Machine-learning estimates, not calculations

Compound, Symmetry, System, Functional, Result
zircon-type hafnium silicate, -, Mn_Si–Nb_Hf pair, ML-HSE06 hybrid DFT, pairing energy (> 0 is attractive) for neutral defects 1.68 eV
zinc-blende SiGe, -, "Ag_Ge–B_Si pair, compositionally ordered alloy", ML-HSE06 hybrid DFT, pairing energy (> 0 is attractive) for Ag_Ge′ + B_Si′ → (Ag_Ge-B_Si)′′ -0.11 eV
IGZO (InGaZnO₄), P2/m, "Al_Ga–Sc_Zn pair, compositionally ordered alloy", ML-predicted HSE06 hybrid DFT, pairing energy (> 0 is attractive) for Al_Ga× + Sc_Zn• → (Al_Ga-Sc_Zn)• 0.04 eV
CuAu-type InGaAs₂, -, "Ta_In–V_As pair, compositionally ordered alloy", surrogate HSE06 hybrid DFT, pairing energy (> 0 is attractive) for neutral defects 0.35 eV
rutile germanium dioxide, P4₂/mnm, Sc_Ge–Hᵢ pair, ML-HSE06 hybrid DFT, pairing energy (> 0 is attractive) for EF = Ev + Eg/2 0.74 eV
m-zirconia, -, B_Zr–P_Zr pair, ML-HSE06 hybrid DFT, pairing energy (> 0 is attractive) for B_Zr′ + P_Zr′ → (B_Zr-P_Zr)′′ 0.73 eV
h-boron nitride, P6₃/mmc, Cᵢ–Cuᵢ pair, estimated HSE06 hybrid DFT, pairing energy (> 0 is attractive) for Cᵢ′ + Cuᵢ• → (Cᵢ-Cuᵢ)× 3.4 eV
beta-gallium oxide, C2/m, Si_Ga–Cuᵢ pair, ML-HSE06 hybrid DFT, pairing energy (> 0 is attractive) for EF = Ev + Eg/2 -0.27 eV
4H-silicon carbide, -, Re_Si–Oᵢ pair, ML-HSE06 hybrid DFT, pairing energy (> 0 is attractive) for neutral defects 1.13 eV
Si2N2O, Cmc21, C on N's site next to Ca on Si's site, ML-predicted HSE06 hybrid DFT, pairing energy (> 0 is attractive) for C_N• + Ca_Si• → (C_N-Ca_Si)•• 2.2 eV
wurtzite ZnO, P63mc, Mo on Zn's site next to Ta on Zn's site, ML-HSE06 hybrid DFT, pairing energy (> 0 is attractive) for EF = Ev + Eg/2 -1.68 eV
α-quartz silica, -, Naᵢ–Oᵢ pair, ML-HSE06 hybrid DFT, pairing energy (> 0 is attractive) for Naᵢ• + Oᵢ× → (Naᵢ-Oᵢ)• 0.22 eV
alpha-Al2O3, R-3c, interstitial Cr next to interstitial Cu, ML-predicted HSE06 hybrid DFT, pairing energy (> 0 is attractive) for Crᵢ× + Cuᵢ• → (Crᵢ-Cuᵢ)• 0.81 eV
monoclinic hafnium oxide, -, Te_O–V_O pair, surrogate HSE06 hybrid DFT, pairing energy (> 0 is attractive) for Te_O•••• + V_O•• → (Te_O-V_O)•••••• -0.42 eV
α-gallium nitride, -, Be_Ga–Hᵢ pair, estimated HSE06 hybrid DFT, pairing energy (> 0 is attractive) for neutral defects 4.43 eV
rutile SnO2, P42/mnm, Mg on Sn's site next to N on O's site, estimated HSE06 hybrid DFT, pairing energy (> 0 is attractive) for Mg_Sn× + N_O× → (Mg_Sn-N_O)× 1.71 eV
diamond cubic silicon, -, pair made of a nickel interstitial and a vanadium interstitial, surrogate HSE06 hybrid DFT, pairing energy (> 0 is attractive) for Niᵢ× + vanadiumᵢ•• → (Niᵢ-vanadiumᵢ)•• 0.19 eV
cubic gallium arsenide, -, V_Ga–Fᵢ pair, ML-estimated HSE06 hybrid DFT, pairing energy (> 0 is attractive) for V_Ga′ + Fᵢ• → (V_Ga-Fᵢ)× 1.53 eV
bixbyite indium oxide, -, pair made of tin incorporated on the indium sublattice and a vanadium interstitial, ML-predicted HSE06 hybrid DFT, pairing energy (> 0 is attractive) for neutral defects -0.28 eV
zinc telluride (ZnTe), F-43m, Hᵢ–Niᵢ pair, ML-estimated HSE06 hybrid DFT, pairing energy (> 0 is attractive) for neutral defects 1.33 eV
cubic diamond (carbon), -, As_C–Niᵢ pair, ML-predicted HSE06 hybrid DFT, pairing energy (> 0 is attractive) for As_C× + Niᵢ′ → (As_C-Niᵢ)′ 2.64 eV
wurtzite AlN, P63mc, P on N's site next to Zr on Al's site, ML-predicted HSE06 hybrid DFT, pairing energy (> 0 is attractive) for P_N••• + Zr_Al• → (P_N-Zr_Al)•••• -0.82 eV
HfZrO4, Pc, "vacancy of Hf next to a vacancy of Zr, an ordered alloy", estimated HSE06 hybrid DFT, pairing energy (> 0 is attractive) for V_Hf′′′′ + V_Zr′′ → (V_Hf-V_Zr)′′′′′′ -0.13 eV
rutile titanium dioxide, -, Br_O–Beᵢ pair, ML-predicted HSE06 hybrid DFT, pairing energy (> 0 is attractive) for Br_O••• + Beᵢ•• → (Br_O-Beᵢ)••••• -0.18 eV
rhombohedral LaAlO3, R-3c, Mo on Al's site next to interstitial La, estimated HSE06 hybrid DFT, pairing energy (> 0 is attractive) for Mo_Al′ + Laᵢ• → (Mo_Al-Laᵢ)× 1.59 eV